Surrogate-model predictions

The Fe_Ga-Ti_Ga complex in wurtzite GaN was studied in estimated HSE06, where its energy lowering upon pairing, Fe_Ga(-1) + Ti_Ga(+1) → Fe_Ga–Ti_Ga(0) equals 0.71 eV. Within ML-predicted HSE06, C on O's site next to interstitial Li in monoclinic ZrO2 is found to have a fixed-charge binding energy (q = -1) of 0.75 eV. Within ML-predicted HSE06, one Te atom in place of a host O atom next to one Fe atom in an interstitial position in α-quartz SiO2 is found to have a defect-pair binding energy for Te_O(+1) + Fe_i(+1) → Te_O–Fe_i(+2) of 0.57 eV. Tungsten replacing a hafnium atom beside carbon replacing an oxygen atom in polar orthorhombic HfO2 [Pca21] was studied in estimated HSE06, where its charge-conserving binding energy for C_O(+4) + W_Hf(+2) → C_O–W_Hf(+6) equals -0.06 eV. Within ML-predicted HSE06, a vacancy of C next to interstitial Li in 4H-SiC is found to have a binding energy, neutral complex from neutral partners of 2.78 eV. Within ML-estimated HSE06, Li on Al's site next to Se on O's site in α-Al2O3 is found to have a binding energy evaluated at the valence band's top of 4.15 eV.